Estimates, from a fitted model

For each compound: ML-estimated θ_D [K]; ML-estimated modulus of compression [GPa]; ML-estimated heat conductivity [W/(m K)]; ML-estimated volume per atom [Å^3]
In₂Ga₂SiHg₁₄Se₂₂, 151 39.4 0.56 26.8
Ba₀.₉₂Ni₄Sb₇.₄₅Sn₄.₅₅, 264 82 14.4 23.5
Fe₀.₄₄Co₀.₅₆Sb₂S₄, 245 39.6 1.25 21.3
Pd₅GaP, 328 165 35.8 14.53
BaGa₂Ge₂, 272 54 13.3 23.4
rhodium monophosphide (Pnma), 417 192 15.8 13.85
CaCsFe4As4, 265 53 2.42 20.2
Ti₂AlC₀.₆N₀.₄, 724 153 30.9 13.47
Be2CdHg2, 196 69 36.0 16.23
MoTiRh, 361 214 17.1 14.98
LaNi₂P₁.₅₆Ge₀.₄₄, 404 120 13.0 15.85
EuBi₅, 114 37.2 8.4 32.8
LaMgSbO, 303 66 3.48 22.6
LaNi₂P₁.₆₈Ge₀.₃₂, 407 123 11.8 15.75
Y₄Mn₆In₅Ir₃, 251 96 5.9 19.64
Mn₀.₆₄Co₀.₃₆NiGe, 354 138 10.3 12.71
Rb2CdGe3Te8, 138 16.2 0.52 35.4
K2Ba2Ir3O12, 260 61 2.21 15.62
Mn₃Sn₂Te₆ (P-31c), 149 28.9 1.15 28.6
ZrMoTi, 272 135 18.2 18.53
Nb20.4Ru1.425Pd4.275Ge3.9, 357 208 10.2 16.83
Li2P2O7, 518 45.2 2.59 11.44
CeTi₃Pd₂, 260 107 12.0 18.48
BaBi, 140 29.9 3.83 42.2